Cu2Li10Sn5Zn3 (space group Pmm2)
functional: ML-r2SCAN
remark: probably metallic, and in good metals electrons carry most of the heat
minimum lattice thermal conductivity: 0.810 W/(m K)

AgCLa3 (space group Cmcm)
functional: ML-r2SCAN+rVV10
remark: probably metallic, and in good metals electrons carry most of the heat
minimum lattice thermal conductivity: 0.388 W/(m K)

CoMgMo2O8 (space group P1)
functional: ML-r2SCAN+U
minimum lattice thermal conductivity: 1.20 W/(m K)

AgSc4V (space group P4/mmm)
functional: ML-r2SCAN
remark: probably metallic, and in good metals electrons carry most of the heat
minimum lattice thermal conductivity: 0.760 W/(m K)

AlGa3Se4 (space group P63mc)
functional: ML-r2SCAN
minimum lattice thermal conductivity: 0.479 W/(m K)

TaMo7N12 (space group Cm)
functional: ML-r2SCAN
remark: probably metallic, and in good metals electrons carry most of the heat
minimum lattice thermal conductivity: 1.96 W/(m K)

Ca2N5Te2 (space group P-1)
functional: ML-r2SCAN+rVV10
minimum lattice thermal conductivity: 0.661 W/(m K)

CaNiO14P4Sr2 (space group P-1)
functional: ML-r2SCAN+U
minimum lattice thermal conductivity: 1.27 W/(m K)

Ag8Ir2Sc (space group C2/m)
functional: ML-r2SCAN
remark: probably metallic, and in good metals electrons carry most of the heat
minimum lattice thermal conductivity: 0.642 W/(m K)

As2SiTl2 (space group C2/m)
functional: ML-r2SCAN
minimum lattice thermal conductivity: 0.301 W/(m K)

CCr3Ga (space group Pm-3m)
functional: ML-r2SCAN
remark: probably metallic, and in good metals electrons carry most of the heat
minimum lattice thermal conductivity: 1.62 W/(m K)

NiIr (space group P4/mmm)
functional: ML-r2SCAN
remark: probably metallic, and in good metals electrons carry most of the heat
minimum lattice thermal conductivity: 1.16 W/(m K)